Estimated by a model fitted to DFT

{"formula": "I-42m V3S(110) on Fm-3m ScN(100)", "xc": "ML-estimated r2SCAN+rVV10", "remark": "this method failed a lab check: work of separation", "W_sep [J m-2]": 3.1}
{"formula": "titanium (0001) grown on A15 tungsten (110)", "xc": "ML-estimated r2SCAN+rVV10", "W_sep [J m-2]": 5.5}
{"formula": "iridium monosilicide (010) grown on hexagonal lanthanum (0001)", "xc": "ML-estimated r2SCAN+rVV10", "W_sep [J m-2]": 3.6}
{"formula": "silver (100) grown on lutetium pyrosilicate (010)", "xc": "ML-estimated r2SCAN+rVV10", "remark": "this method failed a lab check: work of separation", "W_sep [J m-2]": 0.9}
{"formula": "Pd₃Te₂ (110) grown on AgCd₂GaS₄ (010)", "xc": "ML-estimated r2SCAN+rVV10", "remark": "this method failed a lab check: work of separation", "W_sep [J m-2]": 1}
{"formula": "aluminum (111) grown on nickel (110)", "xc": "ML-estimated r2SCAN+rVV10", "W_sep [J m-2]": 4.6}
{"formula": "Pt₂Ge₃ (100) grown on silver indium selenide (101)", "xc": "ML-estimated r2SCAN+rVV10", "remark": "this method failed a lab check: work of separation", "W_sep [J m-2]": 1.4}
{"formula": "TaMoN (001) grown on lithium niobate (112̄0)", "xc": "ML-estimated r2SCAN+rVV10", "remark": "this method failed a lab check: work of separation", "W_sep [J m-2]": 1.9}
{"formula": "bismuth (0001) grown on YGe₃ (010)", "xc": "ML-estimated r2SCAN+rVV10", "W_sep [J m-2]": 1.2}
{"formula": "I4/mmm TaNi2(001) on C2/c Li3TaO4(001)", "xc": "ML-estimated r2SCAN+rVV10", "remark": "this method failed a lab check: work of separation", "W_sep [J m-2]": 2}
{"formula": "molybdenum disilicide (101) grown on lead (111)", "xc": "ML-estimated r2SCAN+rVV10", "W_sep [J m-2]": 1.6}
{"formula": "titanium ditelluride (0001) grown on tantalum trisulfide (101̄)", "xc": "ML-estimated r2SCAN+rVV10", "W_sep [J m-2]": 0.2}